Values estimated by a neural network for possibly hypothetical materials (not simulated directly):

We ran ML-r²SCAN on LaMn5 in P3, trigonal and found that its incompressibility is 54 GPa.
When Cs2Cu3GeF12 in R-3m is calculated with ML-r2SCAN+U, the predicted band gap E_g is 2.92 eV.
When uranyl selenite(100) in P21/m, monoclinic is calculated with ML-r2SCAN+rVV10, the γ_surf is 0.26 J/m2.
We ran ML-r2SCAN+rVV10 on amorphous Si-B-Zr-O-N (cation ratio Si:B:Zr = 72:21:7, N/(N+O) = 0.13) (remark: a learned potential made the glass) and found that its Young's modulus E is 71 GPa.
We ran ML-r²SCAN on Na2Zr5Rh7 in Cmmm and found that its r2SCAN plasma frequency is 3.37 eV.
We ran ML-r²SCAN on a neutral ruthenium-site vacancy (VRu) in Ru3Ta in Pm-3m, cubic (Ru-rich) and found that its E_form is 2.40 eV.
When BaGe4Se6 in P-3m1, trigonal is calculated with ML-HSE06+D3, the formation enthalpy is -0.57 eV per atom.
We ran ML-r2SCAN+rVV10 on TiAl(101) on LaInO3(001) (orthorhombic perovskite structure) (remark: this method failed a lab check) and found that its work of separation is 2.79 J/m2.
When As2CuO9Zn3 in C2/m, monoclinic is calculated with ML-HSE, the optical permittivity ε_opt is 3.42.
We ran ML-r2SCAN with HSE06's shift on amorphous Si-Hf-O-N (cation ratio Si:Hf = 92:8, N/(N+O) = 0.67) (remark: a learned potential made the glass; this method failed a lab check) and found that its predicted Tauc band gap is 4.12 eV.
When TiN(001) on LaInO3(001) (orthorhombic perovskite structure) is calculated with ML-r2SCAN+rVV10 with HSE06 band edges, the Schottky barrier height for electrons is 0.85 eV.
We ran ML-r²SCAN on NaP2S6Sc in Fdd2, orthorhombic and found that its m_e* is 4.0 m_e.
When a dilute Cu dopant in silver is calculated with ML-r²SCAN, the solution energy relative to the elemental solute is 0.42 eV.
When S6SeSi2Sn4Te in P1, triclinic is calculated with ML-HSE, the predicted band gap E_g is 2.04 eV.
When Zr3Ir on H-terminated diamond(110) is calculated with ML-r²SCAN, the interface energy E_int is 0.78 J/m2.
We ran ML-r2SCAN+rVV10 on Fm-3m Ni(111) on I4/mmm Sr4As2O(001) (remark: this method failed a lab check) and found that its work of separation is 1.46 J/m2.